Estimated by a model fitted to DFT

## C (space group Fd-3m), interstitial Cu complexed with a substitutional Al atom
ML-HSE06 hybrid DFT results
remark: shallow levels aren't counted
transition level above valence band (0/-1): 4.77 eV

## monoclinic HfO2, O monovacancy complexed with O-site N
surrogate HSE06 hybrid DFT results
remark: shallow levels aren't counted
transition level above valence band (+6/+4): 0.9 eV

## θ-Al2O3 (space group C2/m), interstitial Fe complexed with antisite Al on the O sublattice
surrogate HSE06 hybrid DFT results
remark: shallow levels aren't counted
transition level above valence band (+6/+5): 1.47 eV

## cubic BN, interstitial K complexed with B-site Zr
estimated HSE06 hybrid DFT results
remark: shallow levels aren't counted
transition level above valence band (0/-1): 5.77 eV